Estimated by a model fitted to DFT

ML-predicted r2SCAN+rVV10 predicts that KHgF3(110)/InGaP2(112) [zincblende (110)] has a work of separation of 1.63 J/m². ML-predicted r2SCAN+rVV10 predicts that Fe3Al2Si4(021)/ZrTe2(0001) has a work of separation of 0.84 J/m². ML-predicted r2SCAN+rVV10 gives Ti3AlN(110)/Au(110) a work of separation of 5.05 J/m². ML-predicted r2SCAN+rVV10 predicts that Ir(100)/PtSn(10-11) has a work of separation of 3.71 J/m². ML-predicted r2SCAN+rVV10 predicts that SmRh(100)/Rb2PtCl6(111) (remark: this method failed a lab check: work of separation) has a work of separation of 1.93 J/m². ML-predicted r2SCAN+rVV10 gives V2GaC(0001)/La3TaO7(100) (remark: this method failed a lab check: work of separation) a work of separation of 0.73 J/m². ML-predicted r2SCAN+rVV10 gives Fm-3m Au(110) on I4/mmm Sm2O2Te(102) (remark: this method failed a lab check: work of separation) a work of separation of 1.23 J/m². ML-predicted r2SCAN+rVV10 predicts that YB12(110)/YB2(10-11) has a work of separation of 3.65 J/m². ML-predicted r2SCAN+rVV10 gives CrO2(100)/Pt(100) a work of separation of 1.76 J/m². ML-predicted r2SCAN+rVV10 predicts that P63/mmc Zr(10-11) on Fm-3m InTe(111) has a work of separation of 2.44 J/m². ML-predicted r2SCAN+rVV10 gives TaRu(111)/Pd3P2S8(0001) (remark: this method failed a lab check: work of separation) a work of separation of 1.26 J/m². ML-predicted r2SCAN+rVV10 gives Nb3Ge(110)/ZnTe(110) (remark: this method failed a lab check: work of separation) a work of separation of 2.23 J/m². ML-predicted r2SCAN+rVV10 gives PdHg(110)/Bi(01-12) a work of separation of 1.17 J/m². ML-predicted r2SCAN+rVV10 gives a TiAl(101) coating on Al2SiO5(101) (remark: this method failed a lab check: a work of adhesion's change between two substrates) a work of separation of 1.22 J/m². ML-predicted r2SCAN+rVV10 gives K2Te(110)/MgO2H2(0001) a work of separation of 0.27 J/m². ML-predicted r2SCAN+rVV10 gives P6/mmm LaCu2(10-11) on I4mm Pb2ZrTiO6(100) [perovskite (110)] (remark: this method failed a lab check: work of separation) a work of separation of 2.12 J/m². ML-predicted r2SCAN+rVV10 gives Ru(10-11)/Pd5B2(201) a work of separation of 4.09 J/m². ML-predicted r2SCAN+rVV10 gives V2GaC(0001)/Mg4Ta2O9(0001) (remark: this method failed a lab check: work of separation) a work of separation of 2.65 J/m². ML-predicted r2SCAN+rVV10 gives I41/amd CaCrO4(110) on P42/nmc HfO2(101) a work of separation of 1.02 J/m². ML-predicted r2SCAN+rVV10 predicts that NdHg(111)/Pt2B(0001) has a work of separation of 3.07 J/m². ML-predicted r2SCAN+rVV10 gives Hf(10-11)/CuBSe2(110) (remark: this method failed a lab check: work of separation) a work of separation of 2.79 J/m². ML-predicted r2SCAN+rVV10 gives Zr5Al3C(10-10)/CdGeAs2(110) (remark: this method failed a lab check: work of separation) a work of separation of 2.34 J/m². ML-predicted r2SCAN+rVV10 predicts that a Ti(0001) coating on TiAl-terminated Ti3AlC(111) (remark: this method has passed no lab check, and failed one on pairs that react) has a work of separation of 4.26 J/m². ML-predicted r2SCAN+rVV10 predicts that Pt2Si(100)/SiS2(010) (remark: this method failed a lab check: work of separation) has a work of separation of 0.44 J/m².